Estimates, from a fitted model

Columns: ML-estimated formation enthalpy [eV/atom]; ML-estimated bulk modulus [GPa]
Cl1 Eu1 S1: -2.35 55
Br2 Mg1 Na2 O1: -2.07 34
Ag1 Cu3 Nb6 Se19 Tl1: -0.69 42
Al2Ni5F16: -2.77 90
Ba3Pd22: -0.24 130
Cu3 Zn1: -0.09 130
Ho1 Se2: -1.71 80
F9 La1 O15 Se6: -1.41 20
Al4 Gd2 O9: -3.60 180
Au0.93Zr0.07 (Fm-3m): -0.11 160
Eu2 Hg1 S3: -1.73 51
CsAuBr4: -0.88 11
O4 Pd3: -0.51 170
Na2 O9 P2 Ta2: -2.71 66
H3 Rh1 S3: -0.26 29
Ca2CrO5: -2.66 62
Ba2H8IrO8: -1.50 38
calcium sulphite: -2.40 57
H1 Mn1 O10 Pb3: -1.02 78
platinic bromide: -0.36 16
Ni3 Yb7: -0.24 37
samarium orthoantimonate: -2.66 160
Na7 O6 Ta1: -2.12 62
Cs3 Li1 O8 W2: -2.36 24